Estimates, from a fitted model

For each compound: ML-estimated lattice thermal conductivity [W/(m K)]; ML-estimated shear modulus [GPa]; ML-estimated polycrystalline bulk modulus [GPa]; ML-estimated Young's modulus E [GPa]
LuTlS<sub>2</sub>: 1.69 28 52 72
As<sub>2</sub>EuMg<sub>2</sub>: 4.92 37 49.0 88
B17H11S2: 6.8 14 19.9 33.7
Pr0.89Ru0.25Fe3.75Sb12.02: 1.21 57 91 136
In4HgSb4Te: 1.59 20 44.8 51
Pd<sub>3</sub>Bi<sub>9</sub>KS<sub>17</sub>: 1.04 17 37.6 42.3
Ti1.015Te0.01Se1.99: 2.39 23 37.5 55
CrGeSe3: 3.65 22 41.0 54
RbAlCdSe3: 1.14 12 24.2 30.9
NiAsSe3 (space group C2/m): 2.66 22 36.0 55
GaYS<sub>3</sub>: 2.70 26 55 69
Tl<sub>0.01</sub>Y<sub>2</sub>Te<sub>0.95</sub>S<sub>0.05</sub>Se<sub>2</sub>: 2.33 25 51 65
N<sub>2</sub>YbZn<sub>2</sub>: 7.1 80 139 210
PrAgS<sub>2</sub>: 1.11 28 65 72
TaFeSn: 5.9 69 147 182
Zn<sub>7</sub>Eu<sub>3</sub> (space group #65): 2.31 22 43.6 56
Sr5In2Pb6: 0.90 17 34.8 42.6
Nb<sub>4</sub>Er<sub>6</sub>O<sub>19</sub>: 2.95 73 163 186
Ca4CdAs14: 1.03 26 45.6 66
Ru<sub>2</sub>GaRh: 10.2 110 246 274
Mn<sub>0.5</sub>Fe<sub>0.5</sub>Sn<sub>2</sub>: 2.05 47 79 120
SnCu<sub>3</sub>P<sub>7</sub>: 3.94 49 79 122
MnHfP<sub>2</sub>: 8.4 74 109 183
InCdAgSe<sub>3</sub>: 0.83 14 47.2 38.6